Calculated results with some random noise added

According to approximate HSE06, a vacancy on the O sublattice complexed with a H interstitial (V<sub>O</sub>–H<sub>i</sub>) in rhombohedral lanthanum aluminium oxide in R-3c, #167 (remark: the atom fills the vacancy) has an association energy for V<sub>O</sub> (q = 0) + H<sub>i</sub> (q = +1) ⇌ (V<sub>O</sub>–H<sub>i</sub>) (q = +1) (energy cost of separating the pair) of 3.87 eV.

At the approximate HSE06 level, B substituting for Al complexed with Zr substituting for Al (B<sub>Al</sub>–Zr<sub>Al</sub>) in aluminium nitride (AlN) shows an association energy for Fermi level in the middle of the gap (energy cost of separating the pair) of -0.06 eV.

According to approximate r2SCAN, V<sub>La</sub>-mediated Ga<sub>La</sub> diffusion in hexagonal lanthanum sesquioxide in P-3m1, #164 (-3 charge state) has an E<sub>mig</sub> within the (0 0 1) plane of 1.94 eV.

According to approximate HSE06, F substituting for O complexed with a vacancy on the Hf sublattice (F<sub>O</sub>–V<sub>Hf</sub>) in polar orthorhombic hafnium(IV) oxide in Pca2<sub>1</sub>, #29 (remark: F_O–v_Hf(+1) can rearrange into a lower defect; the host may rearrange around F_O–v_Hf(+1); F_O–v_Hf can rearrange into a lower defect; v_Hf(0) can rearrange into a lower defect; the host may rearrange around v_Hf(0); v_Hf can rearrange into a lower defect) has an association energy for F<sub>O</sub> (q = +1) + V<sub>Hf</sub> (q = 0) ⇌ (F<sub>O</sub>–V<sub>Hf</sub>) (q = +1) (energy cost of separating the pair) of 0.84 eV.